Calculated results with some random noise added

When N on O's site next to W on Hf's site in HfZrO4 (space group Pc) (an ordered alloy) is calculated with approximate HSE06 (remark: the host may rearrange around N_O–W_Hf(+7); N_O–W_Hf(+7) may not be converged; N_O–W_Hf(+5) may not be converged; a level of N_O–W_Hf may be missing), the energy of the +7/+5 transition above the valence band top is 1.06 eV. We ran approximate HSE06 on the first-neighbour pair formed by P occupying one Si site and Si on the N sublattice in β-Si3N4 (remark: some electrons of P_Si–Si_N(-3) may be the host's own; some electrons of P_Si–Si_N(-4) may be the host's own; P_Si–Si_N(-4) may not be converged; P_Si–Si_N can rearrange into a lower defect; the host may rearrange around P_Si–Si_N(-4)) and found that its transition level above valence band (-3/-4) is 4.89 eV. We ran approximate HSE06 on a single Au atom replacing Si with a single Li interstitial as its nearest neighbour in silicon and found that its 0/-1 level, VBM-referenced is 0.66 eV. When a missing Ge atom beside C at a Si site in zinc-blende SiGe (an ordered alloy) is calculated with approximate HSE06 (remark: C_Si–v_Ge(+1) can rearrange into a lower defect; C_Si–v_Ge(0) can rearrange into a lower defect; at or just beyond a band edge in HSE06), the +1/0 ionization level above the VBM is -0.23 eV. When Ga on Si's site next to O on C's site in 4H-SiC (space group P63mc) is calculated with approximate HSE06, the E(0/-1) − E_VBM is 2.98 eV. When Ge on Si's site next to interstitial O in α-quartz SiO2 is calculated with approximate HSE06, the ε(0/-1) referenced to the valence band edge is 4.09 eV. When a Nb atom occupying a Hf site paired with Si at a Hf site in monoclinic HfO2 is calculated with approximate HSE06, the transition level above valence band (+1/0) is 3.53 eV. When a Mn atom occupying a Ga site in wurtzite GaN (space group P63mc) is calculated with approximate HSE06, the ε(0/-1) above the valence band maximum is 2.26 eV.